A fitted model's guesses for possibly hypothetical materials (not calculations):

We ran ML-DFT-HSE06 on C on P's site in Sr3P4 (Fdd2) (remark: further charges may be stable) and found that its transition level ε(+/0) measured down from the CBM is 0.8 eV. When Mg on Sb's site in Mg3Sb2 (P31m) is calculated with ML-r2SCAN with HSE06 band edges (remark: further charges may be stable), the transition level ε(+/0) measured down from the CBM is 0.2 eV. We ran ML-DFT-HSE06 on a F substitutional on O (F_O) in Li3NaSiO4 (No. 88) (remark: further charges may be stable) and found that its transition level ε(+/0) measured down from the CBM is 1.2 eV. When a Sn-on-Sc antisite (Sn_Sc) in SnSc2Se5 (No. 13) is calculated with ML-DFT-HSE06 (remark: further charges may be stable), the transition level ε(+/0) measured down from the CBM is 0.2 eV. We ran ML-r2SCAN+rVV10 with HSE06 band edges on a Sb substitutional on Sn (Sb_Sn) in Sn2CdMgAs4 (No. 82) (remark: further charges may be stable) and found that its transition level ε(+/0) measured down from the CBM is 0.0 eV. We ran ML-r2SCAN with HSE06 band edges on N on Ga's site in GaInN2 (Pmc21) (remark: further charges may be stable) and found that its transition level ε(+/0) measured down from the CBM is 0.2 eV. We ran ML-DD-RSH-CAM on a Ta-on-Ag antisite (Ta_Ag) in TaAg3Te4 (No. 215) (remark: further charges may be stable) and found that its transition level ε(+/0) measured down from the CBM is 1.4 eV. When a F substitutional on S (F_S) in Al2BiS4 (No. 126) is calculated with ML-DFT-HSE06 (remark: further charges may be stable), the transition level ε(+/0) measured down from the CBM is 1.1 eV. We ran ML-r2SCAN+rVV10 with HSE06 band edges on a Cd-on-Na antisite (Cd_Na) in CdNaAs (No. 124) (remark: further charges may be stable) and found that its transition level ε(+/0) measured down from the CBM is 0.0 eV. When a Cl substitutional on O (Cl_O) in Rh2O3(II) is calculated with ML-r2SCAN with HSE06 band edges (remark: further charges may be stable), the transition level ε(+/0) measured down from the CBM is 0.2 eV. We ran ML-DFT-HSE06 on a Mo substitutional on vanadium (Mo_V) in Ag2VO6As (No. 2) (remark: further charges may be stable) and found that its transition level ε(+/0) measured down from the CBM is 1.0 eV. We ran ML-DFT-HSE06 on interstitial Ag in AgBi3O2(AsO4)2 (P1) (remark: further charges may be stable) and found that its transition level ε(+/0) measured down from the CBM is 1.1 eV. When a Te-on-Be antisite (Te_Be) in ZnBeTe2 (No. 122) is calculated with ML-DFT-HSE06 (remark: further charges may be stable), the transition level ε(+/0) measured down from the CBM is 2.3 eV. We ran ML-r2SCAN+rVV10 with HSE06 band edges on a Sb substitutional on Sn (Sb_Sn) in SnSe2 (No. 164) (remark: further charges may be stable) and found that its transition level ε(+/0) measured down from the CBM is 0.5 eV. We ran ML-DFT-HSE06 on a Ga substitutional on Be (Ga_Be) in antifluorite Be2C (remark: further charges may be stable) and found that its transition level ε(+/0) measured down from the CBM is 0.0 eV. We ran ML-DD-RSH-CAM on interstitial Al in AlCl3 (P4/nmm) (remark: further charges may be stable) and found that its transition level ε(+/0) measured down from the CBM is 2.6 eV. When Mo on Ta's site in TaW2ReS8 (P3m1) is calculated with ML-DFT-HSE06 (remark: further charges may be stable), the transition level ε(+/0) measured down from the CBM is 0.4 eV. When interstitial H in FePS (P21/c) is calculated with ML-r2SCAN with HSE06 band edges (remark: further charges may be stable), the transition level ε(+/0) measured down from the CBM is 0.4 eV. When Cu at an interstitial site (Cu_i) in MoVZr2AsO12 (No. 12) is calculated with ML-r2SCAN with HSE06 band edges (remark: further charges may be stable), the transition level ε(+/0) measured down from the CBM is 0.9 eV. We ran ML-r2SCAN+rVV10 with HSE06 band edges on an Er substitutional on Cd (Er_Cd) in CdHgMg2Se4 (No. 121) (remark: further charges may be stable; 4f levels left out) and found that its transition level ε(+/0) measured down from the CBM is 0.0 eV. When a Ta substitutional on Cu (Ta_Cu) in CuDy3GeSe7 (No. 173) is calculated with ML-DFT-HSE06 (remark: further charges may be stable; 4f levels left out), the transition level ε(+/0) measured down from the CBM is 0.4 eV. We ran ML-r2SCAN+rVV10 with HSE06 band edges on Si on Ga's site in Ga4Sb3As (I-42m) (remark: further charges may be stable) and found that its transition level ε(+/0) measured down from the CBM is 0.0 eV. When a Fe substitutional on Mg (Fe_Mg) in pyrope garnet Al2Mg3Si3O12 is calculated with ML-DFT-HSE06 (remark: further charges may be stable), the transition level ε(+/0) measured down from the CBM is 4.2 eV. When Cl on Se's site in Ge4Se9 (Pca21) is calculated with ML-r2SCAN+rVV10 with HSE06 band edges (remark: further charges may be stable), the transition level ε(+/0) measured down from the CBM is 1.2 eV. We ran ML-DFT-HSE06 on a Cl substitutional on O (Cl_O) in NbO2 (No. 14) (remark: further charges may be stable) and found that its transition level ε(+/0) measured down from the CBM is 0.1 eV. When a Cr substitutional on Sn (Cr_Sn) in SnCuEr3S7 (No. 173) is calculated with ML-DFT-HSE06 (remark: further charges may be stable; 4f levels left out), the transition level ε(+/0) measured down from the CBM is 2.1 eV. We ran ML-r2SCAN+rVV10 with HSE06 band edges on a Br substitutional on Se (Br_Se) in YPSe3S (No. 2) (remark: further charges may be stable) and found that its transition level ε(+/0) measured down from the CBM is 0.9 eV. We ran ML-DFT-HSE06 on an I substitutional on Te (I_Te) in CuLaTeS (No. 14) (remark: further charges may be stable) and found that its transition level ε(+/0) measured down from the CBM is 0.0 eV. We ran ML-DD-RSH-CAM on a Si substitutional on N (Si_N) in Sn3N4 (No. 227) (remark: further charges may be stable) and found that its transition level ε(+/0) measured down from the CBM is 0.1 eV. When a Cs substitutional on N (Cs_N) in chalcopyrite AlGaN2 is calculated with ML-DFT-HSE06 (remark: further charges may be stable), the transition level ε(+/0) measured down from the CBM is 1.3 eV. We ran ML-r2SCAN+rVV10 with HSE06 band edges on a Cl substitutional on S (Cl_S) in PtS2 (No. 166) (remark: further charges may be stable) and found that its transition level ε(+/0) measured down from the CBM is 0.7 eV. When a Nb substitutional on Hf (Nb_Hf) in Mo2HfO8 (No. 15) is calculated with ML-DFT-HSE06 (remark: further charges may be stable), the transition level ε(+/0) measured down from the CBM is 1.1 eV.